Surrogate-model predictions

[surrogate r²SCAN+rVV10] Sn(100)/PbF2(111) stack (remark: this method failed a lab check: a work of adhesion's change between two substrates): work of separation = 0.44 J/m2
[surrogate r²SCAN+rVV10] CaAg(001)/trigonal Si3N4(10-10) junction (remark: this method failed a lab check: work of separation): work of separation = 2.46 J/m2
[surrogate r²SCAN+rVV10] InGaAs2(112) [zincblende (110)]/tetragonal PbTiO3(100) junction: work of separation = 0.71 J/m2
[surrogate r²SCAN+rVV10] Im-3m Na(110) on Pm-3n Mo3Ge(111): work of separation = 1.45 J/m2
[surrogate r²SCAN+rVV10] TiB2(0001)/InP(111)B junction (remark: this method failed a lab check: work of separation): work of separation = 3.83 J/m2
[surrogate r²SCAN+rVV10] hexagonal C(0001)/TaN(11-20) [P-62m] junction: work of separation = 0.45 J/m2
[surrogate r²SCAN+rVV10] hexagonal NbN(10-10)/FeAs2(101) junction (remark: this method failed a lab check: work of separation): work of separation = 2.12 J/m2
[surrogate r²SCAN+rVV10] Rh(111)/Mo3Si(111) junction: work of separation = 5.21 J/m2